Estimates, from a fitted model

For each compound: ML-estimated average volume per atom [Å³ per atom]; ML-estimated formation enthalpy per atom [eV per atom]
Ga2LiRb2U = 34 -0.18
NaO12Th2V3 = 14.3 -3.02
CeH12NO12U2 = 10.5 -1.80
Br6PuRb2 [C2/m] = 36 -1.92
Hg5Np2 = 23 -0.28
Cl11Pa2ScSe = 29 -2.04
Ag6Na3NpO8 [P21/c] = 14.8 -1.23
Br6K2U = 35 -1.85